Surrogate-model predictions for real and hypothetical materials.

[ML-r2SCAN] Mn2Co4Ga (P21/m, no. 11): elastic constant (C13) = 81 GPa
[ML-r2SCAN] BaPdS3 (P63mc, no. 186): elastic constant (C13) = 23 GPa
[ML-r2SCAN+U] Ti4MnCo3SiO15 (P-3m1): elastic constant (C13) = 120 GPa
[ML-r2SCAN] Al6Ga40Ag9Au5 (P21/c, no. 14): elastic constant (C13) = 57 GPa